Compound  Symmetry  Functional  Remark  Result
LiGeO(OH)₃  P2₁3  ML-hybrid DFT (HSE06)  -  estimated band gap Eg 6.1 eV
Ca₂Ga₂Te₅  P2₁  ML-DFT (r2SCAN)  -  ε_inf 7.6
Re/GaN (0001) Schottky junction  -  ML-r²SCAN with HSE06 band edges  this method failed a lab check  n-type barrier height 1.3 eV
amorphous Sb-Ge-In (14 at.% Ge and 5 at.% In, balance Sb)  -  ML-r²SCAN with HSE06's shift  a learned potential made the glass; this method failed a lab check  estimated Eg (Tauc) 0.3 eV